1. Sr2CuAuO4 (Cmcm): ML-r²SCAN shifted to the HSE06 gap birefringence in the long-wavelength limit 0.3
2. NbLuSr2O6 (No. 44): ML-r²SCAN shifted to the HSE06 gap birefringence in the long-wavelength limit 0.012
3. AgS2O6F2 (No. 14): ML-r²SCAN shifted to the HSE06 gap birefringence in the long-wavelength limit 0.3
4. NbTiCrO6 (No. 149): ML-r²SCAN shifted to the HSE06 gap birefringence in the long-wavelength limit 0.10
5. GaScZnS4 (No. 74): ML-r²SCAN shifted to the HSE06 gap birefringence in the long-wavelength limit 0.03
6. Cd2NaCsP2 (No. 164): ML-r²SCAN shifted to the HSE06 gap birefringence in the long-wavelength limit 0.5
7. ordered In0.5Al0.5S (No. 15): ML-r²SCAN+rVV10 shifted to the HSE06 gap birefringence in the long-wavelength limit 0.4
8. Mg3Se4 (No. 113): ML-r²SCAN+rVV10 shifted to the HSE06 gap birefringence in the long-wavelength limit 0.06
9. Rb3Na6Pu3Mn6Zn6O31 (C2/c): ML-r²SCAN shifted to the HSE06 gap birefringence in the long-wavelength limit 0.10
10. Ge7H12N4O5 (No. 4): ML-r²SCAN+rVV10 shifted to the HSE06 gap birefringence in the long-wavelength limit 0.05
11. Bi2V2Rb3Cs3P2O16 (No. 150): ML-r²SCAN shifted to the HSE06 gap birefringence in the long-wavelength limit 0.022
12. C3Ti3Sn2O16 (No. 19): ML-r²SCAN+U shifted to the HSE06 gap birefringence in the long-wavelength limit 0.05
13. SnNpCsTe3 (No. 11): ML-r²SCAN+rVV10 shifted to the HSE06 gap birefringence in the long-wavelength limit 0.5
14. TiBaLi2O4 (No. 152): ML-r²SCAN shifted to the HSE06 gap birefringence in the long-wavelength limit 0.011
15. CuKCl3 (No. 14): ML-r²SCAN+U+rVV10 shifted to the HSE06 gap birefringence in the long-wavelength limit 0.13
16. CrY3Li4Se8 (No. 166): ML-r²SCAN shifted to the HSE06 gap birefringence in the long-wavelength limit 0.10
17. Ba3Pd3O10B2 (No. 1): ML-r²SCAN+U shifted to the HSE06 gap birefringence in the long-wavelength limit 0.20
18. MoTaCa2O6 (No. 11): ML-r²SCAN+U shifted to the HSE06 gap birefringence in the long-wavelength limit 0.09
19. TmSc3S6 (P21/m): ML-r²SCAN shifted to the HSE06 gap birefringence in the long-wavelength limit 0.05
20. NaSrAlS3 (Pnma): ML-r²SCAN shifted to the HSE06 gap birefringence in the long-wavelength limit 0.020
21. C40H26K2S8 (C2/c): ML-r²SCAN+rVV10 shifted to the HSE06 gap birefringence in the long-wavelength limit 0.5
22. FeCo3S4O16 (Cmcm): ML-r²SCAN+U shifted to the HSE06 gap birefringence in the long-wavelength limit 0.027
23. Cs4MnCl6 (R32): ML-r²SCAN+U+rVV10 shifted to the HSE06 gap birefringence in the long-wavelength limit 0.006
24. PuBiSr2O6 (No. 12): ML-r²SCAN shifted to the HSE06 gap birefringence in the long-wavelength limit 0.07
25. RbCs5O6 (No. 115): ML-r²SCAN shifted to the HSE06 gap + SOC birefringence in the long-wavelength limit 0.03
26. Pr3DyO6 (R-3): ML-r²SCAN shifted to the HSE06 gap birefringence in the long-wavelength limit 0.010
27. Sn3O5 (No. 2): ML-r²SCAN+U shifted to the HSE06 gap birefringence in the long-wavelength limit 0.10
28. Nd16C2O23 (P1): ML-r²SCAN shifted to the HSE06 gap birefringence in the long-wavelength limit 0.03
29. CrKP2O5Te2 (No. 5): ML-r²SCAN+rVV10 shifted to the HSE06 gap birefringence in the long-wavelength limit 0.27
30. Mg3V2Cr4O14 (C2/c): ML-r²SCAN+U shifted to the HSE06 gap birefringence in the long-wavelength limit 0.13
31. Th7H12N4O5 (No. 12): ML-r²SCAN+rVV10 shifted to the HSE06 gap birefringence in the long-wavelength limit 0.08
32. WBa2O5 (No. 62): ML-r²SCAN shifted to the HSE06 gap birefringence in the long-wavelength limit 0.04